Estimates for ideal, clean interfaces

## Cu (100)/Pd13Te3 (100)
ML-estimated r²SCAN+rVV10 results
W_sep: 3.13 J/m²

## Fm-3m LiF(100) on Immm RbO(001)
ML-estimated r²SCAN+rVV10 results
W_sep: 0.19 J/m²

## HfB2 (0001)/ZrSi2 (010)
ML-estimated r²SCAN+rVV10 results
W_sep: 5.54 J/m²

## Co2AlSi2 (11-20)/Ba2OTe (001)
ML-estimated r²SCAN+rVV10 results
remark: this method failed a lab check: work of separation
W_sep: 0.61 J/m²

## TmIn3 (110)/Nb5N6 (0001)
ML-estimated r²SCAN+rVV10 results
W_sep: 2.38 J/m²

## R-3m LiPb(01-12) on R-3c Ga2O3(01-12)
ML-estimated r²SCAN+rVV10 results
remark: this method failed a lab check: work of separation
W_sep: 1.37 J/m²

## LaPb3 (110)/K2PtS2 (001)
ML-estimated r²SCAN+rVV10 results
remark: this method failed a lab check: work of separation
W_sep: 0.6 J/m²

## HgIn (10-14)/LaMg2 (100)
ML-estimated r²SCAN+rVV10 results
W_sep: 2.28 J/m²

## fcc Co (110)/HfO2 (010) [Pbca]
ML-estimated r²SCAN+rVV10 results
remark: this method failed a lab check: work of separation
W_sep: 1.79 J/m²

## Ti2O (10-10)/Al4C3 (0001)
ML-estimated r²SCAN+rVV10 results
remark: this method failed a lab check: work of separation
W_sep: 2.5 J/m²

## Y4C5 (100)/ZrGe (001)
ML-estimated r²SCAN+rVV10 results
W_sep: 1.45 J/m²

## Ti4O5 (001)/Be (10-11)
ML-estimated r²SCAN+rVV10 results
W_sep: 2.4 J/m²